Approximate values: calculated results with some random noise added.

System: a defect pair of zinc on the gallium site and lithium in an interstitial position in zinc-blende gallium arsenide; functional: approximate HSE06; binding energy Eb (positive means attraction) for Fermi energy at the conduction band edge: 0.34 eV.
For As on N's site next to Sc on Ga's site in wurtzite GaN (P63mc), the binding energy Eb (positive means attraction) for Fermi energy at the valence band edge expected from approximate HSE06 is about 0.03 eV.
Result for a defect pair of nitrogen on the oxygen site and yttrium on the zirconium site in HZO (No. 7, ordered alloy phase), approximate HSE06 level, binding energy Eb (positive means attraction) for (N_{O}–Y_{Zr})[2+] formed from N_{O}[3+] + Y_{Zr}[-]: about 0.5 eV.
Modelling a defect pair of boron on the magnesium site and a vacancy on the magnesium sublattice in rock-salt magnesium oxide with approximate HSE06, one finds that the binding energy Eb (positive means attraction) for (B_{Mg}–V_{Mg})[2+] formed from B_{Mg}[+] + V_{Mg}[+] is about 0.5 eV.
In this work, the binding energy Eb (positive means attraction) for (B_{Si}–P_{Si})[4-] formed from B_{Si}[-] + P_{Si}[3-] for a defect pair of boron on the silicon site and phosphorus on the silicon site in sinoite (disilicon dinitride oxide) (remark: some electrons of B_Si–P_Si(-4) may be the host's own; B_Si–P_Si(-4) may not be converged; the host may rearrange around B_Si–P_Si(-4); some electrons of P_Si(-3) may be the host's own) at the approximate PBE0 level is -0.91 eV.
Property: binding energy Eb (positive means attraction) for (Ge_{Y}–V_{O})[3+] formed from Ge_{Y}[+] + V_{O}[2+]; system: Ge on Y's site next to a vacancy of O in cubic Y2O3 (Ia-3); approximate r2SCAN value: 0.6 eV.
With exchange and correlation described by approximate HSE06, the binding energy Eb (positive means attraction) for (Si_{C}–O_{i})[2-] formed from Si_{C}[0] + O_{i}[2-] for a defect pair of a silicon-on-carbon antisite and oxygen in an interstitial position in 4H-silicon carbide (No. 186) is about 0.24 eV.
In this work, the binding energy Eb (positive means attraction) for Fermi level at the host's own trapped hole's level for a defect pair of nitrogen on the oxygen site and titanium on the zirconium site in monoclinic zirconia (No. 14) (remark: N_O–Ti_Zr(+7) may not be converged; the host may rearrange around Ti_Zr(+2)) at the approximate HSE06 level is about 0.99 eV.
In approximate r2SCAN, the binding energy Eb (positive means attraction) for (Sn_{Ga}–Zn_{Ga})[0] formed from Sn_{Ga}[+] + Zn_{Ga}[-] associated with a defect pair of tin on the gallium site and a zinc-on-gallium antisite in IGZO (No. 10, ordered alloy phase) is about 0.72 eV.
What does approximate r2SCAN give for the binding energy Eb (positive means attraction) for (Na_{Zn}–Na_{Zn})[2-] formed from Na_{Zn}[-] + Na_{Zn}[-] of a defect pair of sodium on the zinc site and sodium on the zinc site in wurtzite zinc oxide (No. 186) (remark: a level of Na_Zn may be missing)? -0.22 eV.
For the binding energy Eb (positive means attraction) for (Se_{S}–H_{i})[+] formed from Se_{S}[0] + H_{i}[+] for a defect pair of selenium on the sulfur site and hydrogen in an interstitial position in 2H-molybdenum disulfide, the approximate r2SCAN value is 0.50 eV.
For a vacancy of Ga next to interstitial F in wurtzite GaN (P63mc) (remark: v_Ga–F_i can rearrange into a lower defect; F_i can rearrange into a lower defect), the approximate HSE06 binding energy Eb (positive means attraction) for (V_{Ga}–F_{i})[2-] formed from V_{Ga}[-] + F_{i}[-] is 1.83 eV.
When Ge on Zr's site next to N on O's site in monoclinic ZrO2 (P21/c) (remark: the host may rearrange around Ge_Zr–N_O(+7); Ge_Zr–N_O(+7) may not be converged) is treated with approximate HSE06, the binding energy Eb (positive means attraction) for Fermi level at the host's own trapped hole's level is about 1.6 eV.
According to approximate HSE06, the binding energy Eb (positive means attraction) for (Zr_{Si}–Cu_{i})[+] formed from Zr_{Si}[0] + Cu_{i}[+] for a defect pair of zirconium on the silicon site and copper in an interstitial position in alpha-quartz silica (No. 154) equals about 0.67 eV.
In this work, the binding energy Eb (positive means attraction) for (Bi_{Si}–C_{Si})[+] formed from Bi_{Si}[+] + C_{Si}[0] for a defect pair of bismuth on a lattice site and carbon on a lattice site in diamond cubic silicon (No. 227) at the approximate HSE06 level is about 0.38 eV.
